Within ML-DFT (r2SCAN), NiBa2P2 (space group P63/mmc) is found to have an estimated energy gap of 0.00 eV.
the In0.375Al0.0625Ga0.5625As/In0.125Ga0.875As0.875P0.125 interface grown on GaAs(001) was studied in ML-HSE06 with spin–orbit coupling (remark: this method failed a lab check), where its CBM of In0.125Ga0.875As0.875P0.125 relative to In0.375Al0.0625Ga0.5625As equals 0.18 eV.
Within an ML model of a learned potential, amorphous Si-Al-La-Y-O (cation ratio Si:Al:La:Y = 32:29:24:15) is found to have a mass per unit volume of 4.05 g/cm^3.
amorphous SiO2/HfO2 with a mixed-oxide dipole layer (50% Lu, 50% Sr) was studied in ML-DFT (r2SCAN) (remark: a learned potential made the glass; this method failed a lab check; the HfO2 is largely crystalline), where its Vth change equals -0.751 V.
Within ML-DFT (r2SCAN), Cs and O on each other's sites in Cs4Nb4Ru7O24 (space group C2/m) (charge: 0) is found to have an antisite pair formation energy (nearby sites) of 5.06 eV.
Within ML-DFT (r2SCAN), Hf4BAsFe2 (space group P-6m2) is found to have an estimated energy gap of 0.00 eV.
Within ML-DFT (r2SCAN), Ni and Cu on each other's sites in Ni3CuAl4 (space group P6/m) (charge: 0) is found to have an antisite pair formation energy (nearby sites) of 0.15 eV.
Within ML-HSE06 with spin–orbit coupling, the SiGe (Ge content 43.75%)/InAlP (In content 62.5%) interface grown on GaAs(110) (remark: this method failed a lab check) is found to have a CBM of In0.625Al0.375P relative to Si0.5625Ge0.4375 of 0.32 eV.
The (102) surface of Ir3Si (space group P4/mmm) was studied in ML-RPBE, where its adsorption energy of COOH calculated with the RPBE functional equals -0.94 eV.
Within ML-r2SCAN+rVV10 with HSE06 band edges, Ag(111) on a SiC(11−20) (4H structure) substrate is found to have an electron injection barrier of 1.53 eV.
Im-3m Na(100) on I-42d ZnGeP2(110) was studied in ML-r2SCAN+rVV10 (remark: this method failed a lab check), where its work per unit area to separate the interface into two free surfaces equals 1.14 J/m².
The (100) surface of ZnPd2In3 (space group Cmcm) was studied in ML-DFT (r2SCAN), where its work function Φ equals 4.22 eV.
Within ML-r2SCAN+rVV10, Cu(111) on a TiSi2(001) (C49 structure) substrate (remark: this method failed a lab check) is found to have a reversible work per unit area to separate the interface into two free surfaces of 3.10 J/m².
largely disordered IrSn on amorphous HfO2 with 4.5 O/nm² between them was studied in ML-DFT (r2SCAN) (remark: a learned potential made the glass; this method failed a lab check), where its effective work function of the metal on the dielectric equals 4.99 eV.
Zn15Cu2Sc2 (space group R-3m) was studied in ML-DFT (PBEsol), where its estimated energy gap equals 0.00 eV.
Within ML-r2SCAN+U, CrSm7Bi4O18 (space group P2) (remark: 4f levels left out) is found to have an estimated energy gap of 2.18 eV.
LuBaSi4N7 (space group R-3) was studied in ML-DFT (r2SCAN), where its ε_inf equals 4.79.
Within ML-hybrid DFT (HSE06), amorphous Si19.2Y14.4Ti3.3O55.4N7.6 (remark: a learned potential made the glass) is found to have an estimated bandgap with tail states of 3.97 eV.
Within ML-r2SCAN+rVV10, amorphous gallium-tellurium-sulfur (42 at.% Ga, 13 at.% Te and 45 at.% S) (remark: a learned potential made the glass) is found to have a ΔE_form of -0.58 eV per atom.
The (1-11) surface plane of ordered Ga0.75Al0.25P (space group P1) (from the bulk band edges) was studied in ML-hybrid DFT (HSE06), where its VBM depth below vacuum equals 5.84 eV.
the InGaAs (In content 43.75%)/InAlAs (In content 25%) interface grown on GaAs(110) was studied in ML-HSE06 with spin–orbit coupling (remark: this method failed a lab check), where its CBM of In0.25Al0.75As relative to In0.4375Ga0.5625As equals 0.37 eV.
CdAc3Na3Se7 (space group P1) was studied in ML-r2SCAN+rVV10, where its me* equals 0.41 m_e.
Within ML-DFT (r2SCAN), Ru10Cu2FeZr6 (space group Amm2) is found to have an estimated energy gap of 0.00 eV.
the Fd-3m NdMg2(110)/Cmc21 MoP2(021) interface was studied in ML-r2SCAN+rVV10 (remark: this method failed a lab check), where its work per unit area to separate the interface into two free surfaces equals 2.73 J/m².
Within ML-DFT (r2SCAN), amorphous cobalt-nickel-aluminum-boron (56 at.% Co, 26 at.% Ni, 10 at.% Al and 8 at.% B) (remark: a learned potential made the glass) is found to have a density (d) of 8.04 g/cm^3.
The (312) surface plane of ordered Hf0.5Ti0.5Cu2 (space group P4/mmm) was studied in ML-DFT (r2SCAN), where its work function Φ equals 4.04 eV.
Y6AgMo2 (space group Immm) was studied in ML-DFT (r2SCAN), where its estimated energy gap equals 0.00 eV.
Hg2GdSi2 (space group I4/mmm) was studied in ML-DFT (PBEsol), where its bulk resistivity at room temperature equals 29.1 μΩ·cm.
the PtSn/AlSb(110) contact was studied in ML-DFT (r2SCAN), where its interface energy equals 0.24 J/m².
amorphous Zn-Ga-W-In-O (cation ratio Zn:Ga:W:In = 36:25:24:15) was studied in ML-r2SCAN+rVV10 (remark: a learned potential made the glass), where its density (d) equals 6.00 g/cm^3.
Pm-3m CuAu3(110) on P21/m ZrSe3(001) was studied in ML-r2SCAN+rVV10 (remark: this method failed a lab check), where its work per unit area to separate the interface into two free surfaces equals 1.06 J/m².
the I-42m Cu2CdGeTe4(001)/P-4m2 AlInP2(100) [zincblende (110)] interface, fit 2 was studied in ML-r2SCAN+rVV10 with HSE06 band edges, where its VBM of Cu2CdGeTe4 relative to AlInP2 equals 0.89 eV.